Crystal, Theory, Remark, n-type Schottky barrier [eV]
Pd2Si–AlGaN2 (0001) interface, ML-r2SCAN with HSE06 band edges, this method failed a lab check, 1.95
Y–c-BN (001) interface, ML-r2SCAN with HSE06 band edges, this method failed a lab check, 3.45
Pd2B–O-terminated diamond (100) interface, ML-r2SCAN with HSE06 band edges, this method failed a lab check, 2.85
PdSi–α-Ga2O3 (0001) interface, ML-r2SCAN with HSE06 band edges, this method failed a lab check, 0.65
NbCrN–AlGaN2 (000-1) interface, ML-r2SCAN with HSE06 band edges, this method failed a lab check, 1.94
Zr2Cu–InGaAs2 (110) interface, ML-r2SCAN with HSE06 band edges, this method failed a lab check, -0.13
Ta2Ni–AlN (000-1) interface, ML-r2SCAN with HSE06 band edges, this method failed a lab check, 2.34
TaNi2Ga–CdTe (001) interface, ML-r2SCAN with HSE06 band edges, this method failed a lab check, 0.44
RhO2–Si (111) interface, ML-r2SCAN with HSE06 band edges, this method failed a lab check, 0.54
Mo5Si3 on GaN(10-10), ML-r2SCAN with HSE06 band edges, this method failed a lab check, 0.84
ScP–ZnSe (110) interface, ML-r2SCAN with HSE06 band edges, this method failed a lab check, 0.87
VZn3–Ga2AsSb (110) interface, ML-r2SCAN with HSE06 band edges, this method failed a lab check, 0.17
K–Ge (111) interface, ML-r2SCAN with HSE06 band edges, this method failed a lab check, 0.75
Hf2Ni–Ge (110) interface, ML-r2SCAN with HSE06 band edges, this method failed a lab check, 0.51
"Nb2Se–Si (100) interface, with segregated Au", ML-r2SCAN with HSE06 band edges, this method failed a lab check, 0.49
ScNiSi–CdSe (0001) interface, ML-r2SCAN with HSE06 band edges, this method failed a lab check, -0.51
VB on Ge(110), ML-r2SCAN with HSE06 band edges, this method failed a lab check, 0.51
NiAl on Si(001), ML-r2SCAN with HSE06 band edges, this method failed a lab check, 0.49
ScRh3–GaAs (110) interface, ML-r2SCAN with HSE06 band edges, this method failed a lab check, 0.52
TaPd2–GaAs (110) interface, ML-r2SCAN with HSE06 band edges, this method failed a lab check, 0.59
Pd3P–Si (110) interface, ML-r2SCAN with HSE06 band edges, this method failed a lab check, 0.59
BaSi–SiGe (100) interface, ML-r2SCAN with HSE06 band edges, this method failed a lab check, 0.59
Ta2Ni–Ge (111) interface, ML-r2SCAN with HSE06 band edges, this method failed a lab check, 0.59
HfOs–AlAs (001) interface, ML-r2SCAN with HSE06 band edges, this method failed a lab check, 0.82